Calculated results with some random noise added

The (Mg_Si + B_Si) complex in 4H-silicon carbide was studied in approximate HSE06 (remark: B_Si–Mg_Si can rearrange into a lower defect), where its binding energy (positive if they attract) (B_Si(-1) + Mg_Si(+1) → B_Si–Mg_Si(0)) equals 1.28 eV. Within approximate HSE06, the (F_i + Au_Si) complex in silicon is found to have a binding energy (positive if they attract) (Au_Si(0) + F_i(-1) → Au_Si–F_i(-1)) of 0.81 eV. C on O's site next to F on O's site in monoclinic HfO2 in P21/c was studied in approximate HSE06, where its binding energy (positive if they attract) (C_O(+1) + F_O(+1) → C_O–F_O(+2)) equals 0.43 eV. Within approximate HSE06, La on Al's site next to Ti on Al's site in alpha-Al2O3 in R-3c is found to have a binding energy (positive if they attract) (La_Al(+1) + Ti_Al(+1) → La_Al–Ti_Al(+2)) of -0.15 eV. Within approximate HSE06, the (Mn_Ga + Cd_Ga) complex in gallium nitride is found to have a binding energy (positive if they attract) (Fermi level at mid-gap) of 0.17 eV. Within approximate HSE06, the (La_Zr + Al_Zr) complex in ordered Hf0.5Zr0.5O2 in #7 (ordered alloy phase) is found to have a binding energy (positive if they attract) (Al_Zr(-1) + La_Zr(-1) → Al_Zr–La_Zr(-2)) of -0.07 eV.